Calculated results with some random noise added

4H-SiC (P63mc), substitutional Si on the C sublattice beside O replacing a C atom by approximate HSE06 → transition level above valence band (+2/0) 1.55 eV
α-GaN, 1NN complex of substitutional Sn on the Ga site with a vacancy on the N sublattice by approximate HSE06 → transition level above valence band (+1/0) 2.54 eV
bixbyite In2O3, extra, interstitial oxygen atom next to an oxygen atom at an interstitial site by approximate HSE06 → thermodynamic charge transition level (+2/+1) from the valence band 1.16 eV
wurtzite AlN (P63mc), Y substituting for Al paired with a single Al vacancy at nearest-neighbour distance by approximate HSE06 (remark: Y_Al–v_Al can rearrange into a lower defect) → -1/-2 level, VBM-referenced 2.18 eV
monoclinic HfO2, 1NN complex of the Nb-on-Hf substitution with an extra H atom between lattice sites by approximate HSE06 → transition level above valence band (+2/+1) 3.36 eV
α-Al2O3, La_Al-Ti_Al complex by approximate HSE06 → (0/-1) level measured from the valence band maximum 5.53 eV
β-Ga2O3, S on O's site by approximate HSE06 (remark: S_O(+4) may not be converged; the host may rearrange around S_O(+4)) → +4/+2 ionization level above the VBM 1.23 eV
diamond (C), beryllium atom occupying a carbon site paired with a vacant carbon site by approximate HSE06 (remark: Be_C–v_C(-3) may not be converged) → -2/-3 thermodynamic level (from VBM) 5.73 eV